a-SiO$_2$/HfSi interface by ML-r²SCAN (remark: a learned potential made the glass) -> unrelaxed work of separation 1.39 J m-2
ML ZrS$_2$ in contact with Cu(111) by ML-r2SCAN+rVV10 -> unrelaxed work of separation W$_{sep}$ 1.16 J m-2
RbPt2S3 (R-3m), As on S's site by ML-DD-RSH-CAM (remark: further charges may be stable) -> acceptor level (0/-) above E$_v$ 1.26 eV
CsPaAs$_2$ (P$\bar{3}$m1, No. 164), for T = 300 K by ML-r²SCAN -> monoisotopic lattice thermal conductivity 2.89 W/m·K
Y$_4$MgSi$_2$NiO$_{12}$ (Cmm2, No. 35) by ML-HSE -> estimated electronic band gap 4.72 eV
SrBeSbH (C2) by ML-G0W0 with spin-orbit coupling -> estimated electronic band gap 1.85 eV
Cs$_2$AgVTe$_4$ (Fddd, No. 70) by ML-r2SCAN+rVV10 (remark: without LO-TO splitting) -> highest optical phonon frequency at Γ 289 cm-1
BaCu2As2 (I4/mmm) by ML-r²SCAN -> Drude plasma energy ħΩ_p 4.25 eV
P4/nmm CaHBr(001) on C2/m As2Te3(100) by ML-r2SCAN+rVV10 with HSE06 band edges -> barrier height for holes going from CaHBr to As$_2$Te$_3$ -2.40 eV
SrTaTeO$_6$ (P1, No. 1), (10$\bar{1}$) facet, from the bulk band edges by ML-r²SCAN -> valence band maximum below the vacuum level 5.82 eV
AuSc3 (I4/mmm), (116) surface by ML-r²SCAN -> work function Φ 3.41 eV
RbCaZnBr$_5$ (C2/c, No. 15) by ML-r2SCAN+rVV10 -> estimated electronic band gap 4.40 eV
SrCu$_3$Hf$_4$O$_{12}$ (Im$\bar{3}$, No. 204), neutral O vacancy (V$_\text{O}$), under oxygen-rich conditions by ML-r²SCAN -> formation energy 4.66 eV
AgSO3F (P21), C on O's site, in the growth that favours it most by ML-r2SCAN with HSE06 band edges (remark: further charges may be stable) -> midgap formation energy 5.49 eV
Li$_2$Rh$_3$In (P$\bar{3}$m1, No. 164) by ML-r²SCAN -> electrical resistivity at 300 K 9.2 μΩ·cm
ZrNb$_2$Ir (P4$_2$/mmc, No. 131), (001) facet by ML-r²SCAN -> work function Φ 3.83 eV
Pd$_2$Au$_4$Al$_5$ (Fmmm, No. 69) by ML-r²SCAN -> Drude plasma energy ħΩ_p 5.52 eV
Co$_5$Si (P$\bar{6}$2m, No. 189), (0001) facet by ML-RPBE -> RPBE-calculated nitrogen adsorption energy ΔE_N* -0.27 eV
Fe(NH$_3$)$_2$PO$_4$ (Pnma, No. 62), neutral O vacancy (V$_\text{O}$), under oxygen-rich conditions by ML-r2SCAN+U -> formation energy 3.82 eV
Sr$_2$MnGe$_2$O$_7$ (P$\bar{4}$2$_1$m, No. 113) by ML-r2SCAN+U -> hole effective mass m$_p$* 19.8 mₑ
Hf$_2$Ta$_3$Zn$_3$ (Pmmm, No. 47) by ML-r²SCAN -> Drude plasma energy ħΩ_p 3.82 eV
Nb$_{59}$Ge$_5$Si$_{11}$Se$_{25}$ glass (at.%) by ML-r2SCAN with HSE06's shift (remark: a learned potential made the glass; this method failed a lab check) -> estimated Tauc bandgap E$_g$ 2.63 eV
Sr$_3$P$_2$S$_3$O$_5$ (P4/nmm, No. 129) by ML-r²SCAN -> r2SCAN high-frequency relative permittivity 3.55
PaCu2Ge2 (P4/nmm), (112) surface by ML-RPBE -> RPBE-calculated hydrogen adsorption energy ΔE_H* -0.34 eV